Estimates from a network trained on simulations for known or invented materials (not calculations)

With ML-HSE06 + spin-orbit coupling, we obtain for Si0.96875Ge0.03125/GaAs0.75P0.25, (110) orientation, at the in-plane lattice constant of GaAs a predicted bandgap of Si0.96875Ge0.03125 of 0.9 eV.
With ML-HSE06 + spin-orbit coupling, we obtain for Cd0.25Mg0.75Se/Zn0.375Cd0.25Mg0.375Se, (001) orientation, at the in-plane lattice constant of InP a predicted bandgap of Cd0.25Mg0.75Se of 2.8 eV.